Rough figures, taken from calculations and perturbed at random

Formula, Space group, System, Theory, Remark, Result
monoclinic HfO2, P21/c, C on O's site next to Sn on Hf's site, approximate DFT-HSE06, some electrons of C_O–Sn_Hf(-4) may be the host's own, binding energy (positive if they attract) (C_O(-2) + Sn_Hf(-2) → C_O–Sn_Hf(-4)) -1.19 eV
β-Si₃N₄, -, Hf incorporated on the Si sublattice adjacent to Al incorporated on the Si sublattice (HfSi–AlSi), approximate DFT-HSE06, -, transition level above valence band (0/-1) 0.51 eV
zinc-blende GaAs, F-43m, B on Ga's site next to interstitial Li, approximate DFT-HSE06, -, binding energy (positive if they attract) (Fermi level at the conduction band's bottom) 0.09 eV
α-quartz SiO2, P3221, B on Si's site next to F on O's site, approximate DFT-HSE06, B_Si–F_O(-2) has rearranged away from the named sites, transition level above valence band (0/-2) 7.07 eV
monoclinic ZrO₂, #14, F at an interstitial site adjacent to Cl incorporated on the O sublattice (Fᵢ–Cl_O), approximate DFT-HSE06, F_i can rearrange into a lower defect, binding energy (positive if they attract) (Cl_O(+1) + F_i(-1) → Cl_O–F_i(0)) 1.07 eV
zinc-blende GaP, #216, "B diffusing interstitially, q=-1", approximate DFT-HSE06, -, migration barrier (in all three dimensions) 0.59 eV
romarchite (SnO), -, Y incorporated on the Sn sublattice adjacent to In incorporated on the Sn sublattice (YSn–InSn), approximate DFT-HSE06, -, binding energy (positive if they attract) (between neutral defects) 1 eV
alpha-Al₂O₃, #167, Zr incorporated on the Al sublattice adjacent to F incorporated on the O sublattice (ZrAl–FO), approximate DFT-HSE06, some electrons of F_O–Zr_Al(-3) may be the host's own, transition level above valence band (-2/-3) 7.68 eV
cassiterite (SnO₂), -, Nb incorporated on the Sn sublattice adjacent to In incorporated on the Sn sublattice (NbSn–InSn), approximate DFT-HSE06, -, binding energy (positive if they attract) (In_Sn(0) + Nb_Sn(+1) → In_Sn–Nb_Sn(+1)) 0.54 eV
bcc Ta, #229, diffusion of Ta-site Ru via Ta vacancies, approximate DFT-r2SCAN, -, migration barrier (in all three dimensions) 2.03 eV
2H-AlN, -, Ti incorporated on the Al sublattice adjacent to Li incorporated on the Al sublattice (TiAl–LiAl), approximate DFT-HSE06, -, binding energy (positive if they attract) (Li_Al(0) + Ti_Al(+1) → Li_Al–Ti_Al(+1)) 0.6 eV
zinc-blende InP, F-43m, S on P's site next to a vacancy of P, approximate DFT-HSE06, the host may rearrange around S_P–v_P(0), binding energy (positive if they attract) (S_P(+1) + v_P(-1) → S_P–v_P(0)) 0.39 eV
zinc-blende ZnTe, -, missing Te atom adjacent to P incorporated on the Te sublattice (VTe–PTe), approximate DFT-HSE06, P_Te–v_Te can rearrange into a lower defect; v_Te can rearrange into a lower defect, binding energy (positive if they attract) (P_Te(-1) + v_Te(+2) → P_Te–v_Te(+1)) 0.8 eV
diamond cubic Si, Fd-3m, Bi on Si's site next to Bi on Si's site, approximate DFT-HSE06, -, binding energy (positive if they attract) (Bi_Si(+1) + Bi_Si(+1) → Bi_Si–Bi_Si(+2)) -0.52 eV
bixbyite Sc₂O₃, #206, "diffusion of O-site Cl via O vacancies, q=+3", approximate DFT-r2SCAN, -, migration barrier (in all three dimensions) 2.06 eV
hexagonal La₂O₃, -, missing O atom adjacent to N incorporated on the O sublattice (VO–NO), approximate DFT-HSE06, a level of N_O–v_O may be missing, binding energy (positive if they attract) (Fermi level at mid-gap) 0.21 eV
cubic Y₂O₃, #206, missing O atom adjacent to Ge incorporated on the Y sublattice (VO–GeY), approximate DFT-HSE06, -, transition level above valence band (-1/-2) 4.45 eV
ordered Hf₀.₅Zr₀.₅O₂, #7, "Si incorporated on the Hf sublattice adjacent to C incorporated on the O sublattice (SiHf–CO), an ordered alloy", approximate DFT-HSE06, -, transition level above valence band (+2/+1) 2.93 eV
zinc-blende BN, -, H at an interstitial site adjacent to Mg incorporated on the B sublattice (Hᵢ–Mg_B), approximate DFT-HSE06, -, binding energy (positive if they attract) (Mg_B(-1) + H_i(-1) → Mg_B–H_i(-2)) 0.05 eV
4H-SiC, #186, missing Si atom adjacent to B incorporated on the C sublattice (VSi–BC), approximate DFT-HSE06, B_C–v_Si(0) can rearrange into a lower defect; B_C–v_Si can rearrange into a lower defect, transition level above valence band (+3/0) -0.11 eV
zircon (ZrSiO₄), -, La incorporated on the Zr sublattice adjacent to La incorporated on the Zr sublattice (LaZr–LaZr), approximate DFT-HSE06, -, binding energy (positive if they attract) (La_Zr(-1) + La_Zr(0) → La_Zr–La_Zr(-1)) -0.05 eV
wurtzite GaN, -, native N interstitial adjacent to C incorporated on the Ga sublattice (Nᵢ–C_Ga), approximate DFT-HSE06, -, binding energy (positive if they attract) (C_Ga(+1) + N_i(+2) → C_Ga–N_i(+3)) 1.31 eV
diamond (C), -, Si substitutional adjacent to a N substitutional (SiC–NC), approximate DFT-HSE06, -, transition level above valence band (+1/0) 3.49 eV
zinc-blende AlAs, #216, "N diffusing interstitially, q=-1", approximate DFT-HSE06, -, migration barrier (in all three dimensions) 1.41 eV